Approximate values: calculated results with some random noise added.

The table lists the approximate r2SCAN+rVV10 with HSE06 band edges VBM of Mo$_{0.75}$W$_{0.25}$Te$_{2}$ relative to LaOBr for a LaOBr/Mo$_{0.75}$W$_{0.25}$Te$_{2}$ van der Waals heterostructure (remark: this method failed a lab check: barrier for holes) as 2.89 eV.
Applied to a MgPSe$_{3}$/MoSi$_{2}$N$_{4}$ van der Waals heterostructure (remark: this method failed a lab check: barrier for holes), approximate r2SCAN+rVV10 with HSE06 band edges gives the VBM of MoSi$_{2}$N$_{4}$ relative to MgPSe$_{3}$ as 1.10 eV.
Within approximate HSE06, the E(impurity in Ge) − E(impurity in Si) for a substitutional Zn impurity (Ge or Si site) at the Ge-on-Si(110) interface (1.59×10¹⁴ cm⁻²) comes to about -0.88 eV.
This section concerns the Mg–Ta complex (MgHf–TaHf) in monoclinic HZO (HfZrO$_{4}$) (Pc, #7, ordered alloy structure), whose pairing energy (> 0 is attractive) for $\mathrm{Mg_{Hf}}^{-2}$ + $\mathrm{Ta_{Hf}}^{+1}$ → ($\mathrm{Mg_{Hf}}$-$\mathrm{Ta_{Hf}}$)$^{-1}$ in approximate r2SCAN is 0.69 eV.
The segregation energy E$_{seg}$ from the Al$_{0.25}$Ga$_{0.75}$N interior obtained with approximate r2SCAN for Cd_Al or Cd_Ga at the Al$_{0.25}$Ga$_{0.75}$N/GaN(0001) interface (2.85×10¹⁴ cm⁻²) is -0.06 eV.
Here the 3D migration barrier for $\mathrm{C_{i}}$ migration in α-quartz silica (P3$_{2}$21, #154, q=0) (remark: The r2SCAN search in 72 sites also met a path whose top is at only about 2.5 eV; The lowest form's or the saddle's largest moves, in the smaller cell and then in HSE06, add up to over 0.8 Å, so HSE06's value is less sure) is given by approximate HSE06 as 3.24 eV.
This section concerns the Al–Mg complex (AlGa–MgGa) in monoclinic gallium(III) oxide, whose pairing energy (> 0 is attractive) for Fermi level at the host's own trapped hole's level in approximate HSE06 is about 0.35 eV.
With exchange and correlation described by approximate HSE06, the metastable (0/-1) CTL below the CBM for La on Hf's site next to interstitial Cu in monoclinic HfO2 (P21/c) is 0.73 eV.
For the N–H complex ($\mathrm{N_{O}}$–$\mathrm{H_{i}}$) in zinc oxide (ZnO), the pairing energy (> 0 is attractive) for neutral pair from neutral constituents expected from approximate HSE06 is 2.8 eV.
